Estimates from a network trained on simulations for possibly hypothetical materials (not calculations).

When Ta3S2 (No. 139) is calculated with ML-r²SCAN+rVV10, the unscreened plasma energy of free electrons is 4.60 eV.
When Ti10Nb5InSb8 (No. 225) is calculated with ML-r2SCAN, the unscreened plasma energy of free electrons is 2.27 eV.
We ran ML-r2SCAN on ScMn2ZnNi4Pd2N3 (No. 71) and found that its unscreened plasma energy of free electrons is 2.48 eV.
When Sr3Ca8Pd4Pt8 (No. 12) is calculated with ML-r2SCAN, the unscreened plasma energy of free electrons is 2.46 eV.
When Zr2Ru5C2Sb (No. 127) is calculated with ML-r2SCAN, the unscreened plasma energy of free electrons is 2.63 eV.
We ran ML-r2SCAN on Ba2YAl7Zn4In3 (No. 6) and found that its unscreened plasma energy of free electrons is 3.83 eV.
We ran ML-r2SCAN on Al6Zn6Co5Ru2Rh5 (No. 65) and found that its unscreened plasma energy of free electrons is 4.16 eV.
When Sr2Ag3SnSb4 (No. 115) is calculated with ML-r²SCAN+rVV10, the unscreened plasma energy of free electrons is 4.47 eV.